Estimates for ideal, clean interfaces

According to ML-estimated r2SCAN+rVV10, a film of orthorhombic Ta3S2(010) on tetragonal BiOF(001) (remark: this method failed a lab check: work of separation) has a work of separation per unit area of 0.31 J m⁻². At the ML-estimated r2SCAN+rVV10 level, C2/m Ni3Sn4(001) on Pm-3m BaZrO3(110) (remark: this method failed a lab check: work of separation) shows a work of separation per unit area of 0.97 J m⁻². According to ML-estimated r2SCAN+rVV10, a film of tetragonal ZrSiSe(001) on orthorhombic ZrPtGe(100) has a work of separation per unit area of 1.89 J m⁻². According to ML-estimated r2SCAN+rVV10, a film of monoclinic NbAs2(10-1) on hexagonal Hf3Al3C5(0001) has a work of separation per unit area of 2.46 J m⁻².